Crystal & Symmetry & Functional & Result \\
\hline
Y$_{4}$PdIn$_{12}$ & Im-3m, No. 229 & ML-r2SCAN & plasma frequency 3.31 eV \\
LaPt$_{2}$GaSn & P4/nmm, No. 129 & ML-r2SCAN & plasma frequency 4.32 eV \\
Ti5Co6In & Cmmm & ML-r2SCAN & plasma frequency 2.83 eV \\
Pd2Cu3Zn & C2/m & ML-r2SCAN & plasma frequency 6.07 eV \\
Mg$_{6}$AlCo$_{2}$Sb$_{3}$Pt$_{15}$ & Pbam, No. 55 & ML-r2SCAN & plasma frequency 2.78 eV \\
NiCo$_{3}$Si$_{2}$ & Imma, No. 74 & ML-r2SCAN & plasma frequency 3.64 eV \\
BaNiRhGeP & P4/nmm & ML-r2SCAN & plasma frequency 3.99 eV \\
K3Sr(BaO3)2 & P-3m1 & ML-r2SCAN & plasma frequency 0.80 eV \\
TlBa$_{5}$I$_{5}$ & C2/m, No. 12 & ML-r2SCAN+rVV10 & plasma frequency 0.65 eV \\
Zr$_{5}$Sb$_{4}$Al & P4/mmm, No. 123 & ML-r2SCAN & plasma frequency 3.99 eV \\
Zn$_{3}$In$_{3}$Sn$_{2}$IrPd$_{2}$Pt$_{2}$ & F-43m, No. 216 & ML-r2SCAN & plasma frequency 6.36 eV \\
CeLu$_{2}$Ga$_{2}$SiRhW$_{2}$ & P1, No. 1 & ML-r2SCAN & plasma frequency 1.92 eV \\
Na$_{6}$Ge$_{2}$P & P-62m, No. 189 & ML-r2SCAN & plasma frequency 2.41 eV \\
Sc$_{6}$RhBi$_{2}$ & P-62m, No. 189 & ML-r2SCAN & plasma frequency 1.93 eV \\
Co$_{2}$NiPt$_{8}$ & C2/m, No. 12 & ML-r2SCAN & plasma frequency 4.11 eV \\
ZnAlSn2As4 & I-42m & ML-r2SCAN+rVV10 & plasma frequency 3.16 eV \\
ScRhSe$_{2}$ & Cmcm, No. 63 & ML-r2SCAN & plasma frequency 2.44 eV \\
BaIrGaGe & R-3m, No. 166 & ML-r2SCAN & plasma frequency 4.26 eV \\
Y$_{5}$Ga$_{4}$Fe$_{10}$Si$_{6}$B$_{5}$ & P4mm, No. 99 & ML-r2SCAN & r2SCAN plasma frequency 1.92 eV \\
LaAgMg4 & P6/mmm & ML-r2SCAN & plasma frequency 3.95 eV \\
Li$_{3}$Ca$_{10}$CuBiSb$_{3}$ & P4/nmm, No. 129 & ML-r2SCAN & plasma frequency 1.62 eV \\
Ta$_{2}$NiGa$_{3}$ & P6$_{3}$/mmc, No. 194 & ML-r2SCAN & plasma frequency 3.03 eV \\
PtAg$_{2}$Zn$_{3}$ & Cmmm, No. 65 & ML-r2SCAN & plasma frequency 7.59 eV \\
VFe$_{4}$CoSi$_{5}$ & P2$_{1}$, No. 4 & ML-r2SCAN & plasma frequency 1.27 eV \\